Estimates, from a fitted model

# ML-estimated θ_D [K]; ML-estimated volume per atom V₀ [Å³]; ML-estimated bulk modulus [GPa]; ML-estimated room-temperature thermal conductivity [W/(m K)]
LaCu0.4P0.6Te1.4: 230, 28, 54, 1.0
Mg-Mo-Ru compound MgMo3Ru2: 373, 15.2, 218, 23
CsGaP4: 246, 27, 24.2, 2.3
Ba2FeO6Ru: 410, 13.2, 137, 3.1
PBrPt: 174, 23, 39.4, 5.1
vanadium antimonide (V5Sb4): 271, 18.5, 73, 3.7
FeBrS: 208, 22, 21.6, 4.7
gold platinum telluride (Au0.31Pt0.69Te2): 192, 25, 60, 2.2
Ta-Ag compound TaAg11: 201, 17.1, 106, 41
Al2Ni2TePb: 272, 18.7, 84, 12
cerium lutetium oxide (Ce0.84Lu0.16O1.9): 438, 13.3, 200, 7.4
terbium niobium phosphide (TbNb4P12): 534, 16.2, 147, 5.7
PPb2: 139, 27, 40.6, 9
scandium lutetium manganese silicide (Sc0.74Lu0.26MnSi) (No. 62): 433, 16.4, 113, 4.1
Eu-Ta-Al-Zn compound Eu3Ta4Al12Zn26: 327, 16.7, 94, 18
CaSmAsO: 324, 21, 80, 3.2
La3Ni2B2N2.755O0.145: 324, 14.3, 136, 15
NbLuTiVZr (No. 229): 214, 20, 89, 14
dysprosium iron tantalum carbide (DyFe0.8Ta0.2C2): 450, 12.5, 174, 4.6
La-Ga-Rh compound LaGa2Rh: 240, 20, 89, 12
Y-Pt compound Y2Pt: 205, 25, 80, 4.7
rubidium aluminum silicide (RbAlSi): 293, 29, 31.6, 5.3
aluminum calcium silicide (AlCaSi3): 452, 20, 69, 21
vanadium thallium carbide (V2TlC): 372, 13.6, 159, 23